Output of a DFT surrogate for possibly hypothetical materials

InAs–In₀.₁₈₇₅Al₀.₈₁₂₅As₀.₁₈₇₅Sb₀.₈₁₂₅ heterointerface, pseudomorphic on InP(001) | ML-HSE06 + spin-orbit coupling (remark: this method failed a lab check) | CBM of In₀.₁₈₇₅Al₀.₈₁₂₅As₀.₁₈₇₅Sb₀.₈₁₂₅ relative to InAs: 1.07 eV
Al₀.₈₁₂₅Ga₀.₁₈₇₅As₀.₇₅Sb₀.₂₅–In₀.₅₆₂₅Al₀.₂₅Ga₀.₁₈₇₅P heterointerface, pseudomorphic on Hg₀.₄₃₇₅Cd₀.₅₆₂₅Te(001) | ML-HSE06 + spin-orbit coupling (remark: this method failed a lab check) | CBM of In₀.₅₆₂₅Al₀.₂₅Ga₀.₁₈₇₅P relative to Al₀.₈₁₂₅Ga₀.₁₈₇₅As₀.₇₅Sb₀.₂₅: -0.21 eV
In₀.₁₈₇₅Ga₀.₈₁₂₅As₀.₃₇₅P₀.₆₂₅–InₓAl₁₋ₓAs (x = 0.0625) heterointerface, pseudomorphic on InP(001) | ML-HSE06 + spin-orbit coupling (remark: this method failed a lab check) | CBM of In₀.₀₆₂₅Al₀.₉₃₇₅As relative to In₀.₁₈₇₅Ga₀.₈₁₂₅As₀.₃₇₅P₀.₆₂₅: 0.26 eV
In₀.₁₂₅Ga₀.₈₇₅As₀.₁₂₅Sb₀.₈₇₅–InₓAl₁₋ₓP (x = 0.6875) heterointerface, pseudomorphic on GaAs(001) | ML-HSE06 + spin-orbit coupling (remark: this method failed a lab check) | CBM of In₀.₆₈₇₅Al₀.₃₁₂₅P relative to In₀.₁₂₅Ga₀.₈₇₅As₀.₁₂₅Sb₀.₈₇₅: 0.19 eV